{"compound": "RuSc₂SnO₆", "space_group": "P1", "system": "at 300 K", "method": "ML-r2SCAN+U", "κL [W/m-K]": 10.0}
{"compound": "Ti₉In₂W₉Au₄", "space_group": "P6̄2m", "method": "ML-DFT (r2SCAN)", "E_coh per atom [eV/atom]": 5.76}